ML-r2SCAN+rVV10 with HSE06 band edges predicts that NiAl(110) on Ta2O5(111) (B-type pentoxide structure) has a Schottky barrier to the conduction band of 0.9 eV.